Surrogate-model predictions

Formula, Functional, Remark, Result
LiPd (0001) [P6̄m2] grown on Pd₃Te₂ (010) [Cmcm], ML-predicted r2SCAN+rVV10, -, ideal work of separation (W_sep) 2.32 J/m^2
Pd₃Sn (100) [Pm3̄m] grown on Cr₃C (011) [Pnma], ML-predicted r2SCAN+rVV10, -, ideal work of separation (W_sep) 4.2 J/m^2
VN (100) [Fm3̄m] grown on Hf₂S (0001) [P6₃/mmc], ML-predicted r2SCAN+rVV10, -, ideal work of separation (W_sep) 3.92 J/m^2
TaSi₂ (0001) [P6₄22] grown on KLaO₂ (0001) [R3̄m], ML-predicted r2SCAN+rVV10, this method failed a lab check: work of separation, ideal work of separation (W_sep) 0.41 J/m^2
Al3Sc(111) on LiNbO3(11−20) (lithium niobate structure), ML-predicted r2SCAN+rVV10, this method failed a lab check: a work of adhesion's change between two substrates, separation work 1.53 J/m^2
Sr₄As₂O (001) [I4/mmm] grown on Ca₃PN (100) [Pm3̄m], ML-predicted r2SCAN+rVV10, -, ideal work of separation (W_sep) 0.94 J/m^2
AlB₂ (101̄2) [P6/mmm] grown on NdS (100) [Fm3̄m], ML-predicted r2SCAN+rVV10, -, ideal work of separation (W_sep) 1.67 J/m^2
Ag (111) [Fm3̄m] grown on CuS₂ (100) [Pa3̄], ML-predicted r2SCAN+rVV10, -, ideal work of separation (W_sep) 1.03 J/m^2
TiAl (110) [P4/mmm] grown on CoGa (110) [Pm3̄m], ML-predicted r2SCAN+rVV10, -, ideal work of separation (W_sep) 3.26 J/m^2
Hf₂Si (101) [I4/mcm] grown on ScGe (111) [Cmcm], ML-predicted r2SCAN+rVV10, -, ideal work of separation (W_sep) 3.44 J/m^2
NbO (110) [Pm3̄m] grown on Fe₃Al (100) [Fm3̄m], ML-predicted r2SCAN+rVV10, -, ideal work of separation (W_sep) 3.14 J/m^2
Mg₂Si (111) [Fm3̄m] grown on SrTiO₃ (110) [Pm3̄m], ML-predicted r2SCAN+rVV10, -, ideal work of separation (W_sep) 1.07 J/m^2
film of Ca (001) on TaN (112̄0) (ε-TaN type), ML-predicted r2SCAN+rVV10, "this method has passed no lab check, and failed one on pairs that react", separation work 2.2 J/m^2
Cs₂ZrCl₆ (111) [Fm3̄m] grown on InSiTe₃ (0001) [P3̄1m], ML-predicted r2SCAN+rVV10, -, ideal work of separation (W_sep) 0.24 J/m^2
YAg (111) [Pm3̄m] grown on Cu (100) [Fm3̄m], ML-predicted r2SCAN+rVV10, -, ideal work of separation (W_sep) 2.67 J/m^2
TaIr₃ (100) [Pm3̄m] grown on CoSi₂ (111) [Fm3̄m], ML-predicted r2SCAN+rVV10, -, ideal work of separation (W_sep) 4.67 J/m^2
AgScSe₂ (101̄0) [P3̄m1] grown on WSe₂ (0001) [P6₃/mmc], ML-predicted r2SCAN+rVV10, -, ideal work of separation (W_sep) 0.26 J/m^2
InSe (0001) [R3m] grown on GaS (0001) [P6₃/mmc], ML-predicted r2SCAN+rVV10, -, ideal work of separation (W_sep) 0.2 J/m^2
MnPd (110) [P4/mmm] grown on Pr₂O₂Te (101) [I4/mmm], ML-predicted r2SCAN+rVV10, this method failed a lab check: work of separation, ideal work of separation (W_sep) 1.12 J/m^2
Im-3m Mo(111) on Im-3m V(110), ML-predicted r2SCAN+rVV10, -, ideal work of separation (W_sep) 4.91 J/m^2
YSF (101̄0) [P6₃/mmc] grown on LaSF (101) [P4/nmm], ML-predicted r2SCAN+rVV10, -, ideal work of separation (W_sep) 0.73 J/m^2
MoO₂ (101) [P4₂/mnm] grown on Sb₂TeSe₂ (0001) [R3m], ML-predicted r2SCAN+rVV10, this method failed a lab check: work of separation, ideal work of separation (W_sep) 0.54 J/m^2
Hf₂N₂S (011̄1) [P3̄m1] grown on CaMgC₂O₆ (101̄1) [R3̄], ML-predicted r2SCAN+rVV10, -, ideal work of separation (W_sep) 0.43 J/m^2
MnPt (101) [P4/mmm] grown on LuPO₄ (110) [I4₁/amd], ML-predicted r2SCAN+rVV10, this method failed a lab check: work of separation, ideal work of separation (W_sep) 0.93 J/m^2
Pt₂Ge (101̄1) [P6̄2m] grown on Mn₂Au (103) [I4/mmm], ML-predicted r2SCAN+rVV10, -, ideal work of separation (W_sep) 3.02 J/m^2
Nb₂GaC (0001) [P6₃/mmc] grown on AgCl (110) [Fm3̄m], ML-predicted r2SCAN+rVV10, this method failed a lab check: work of separation, ideal work of separation (W_sep) 2.7 J/m^2
Co₂MnSi (111) [Fm3̄m] grown on Si (111) [Fd3̄m], ML-predicted r2SCAN+rVV10, this method failed a lab check: work of separation, ideal work of separation (W_sep) 4.8 J/m^2
RuSb₂ (110) [Pnnm] grown on MgSb₂O₆ (001) [P4₂/mnm], ML-predicted r2SCAN+rVV10, -, ideal work of separation (W_sep) 1.72 J/m^2
ZrO₂ (101) [P4₂/nmc] grown on CaSO₄ (100) [Cmcm], ML-predicted r2SCAN+rVV10, -, ideal work of separation (W_sep) 1.02 J/m^2
Hf(0001) on NaTaO3(010) (orthorhombic perovskite structure), ML-predicted r2SCAN+rVV10, this method failed a lab check: a work of adhesion's change between two substrates, separation work 1.36 J/m^2
P4/mmm TiAl(110) on Pbam Bi2Al4O9(001), ML-predicted r2SCAN+rVV10, this method failed a lab check: work of separation, ideal work of separation (W_sep) 1.32 J/m^2
NbN (101̄0) [P6̄m2] grown on PbTiO₃ (210) [P4mm], ML-predicted r2SCAN+rVV10, this method failed a lab check: work of separation, ideal work of separation (W_sep) 1.12 J/m^2